Ra<sub>2</sub>P<sub>2</sub>O<sub>7</sub> (space group P-1, #2)
functional: ML-PBE0
estimated band gap: 7.23 eV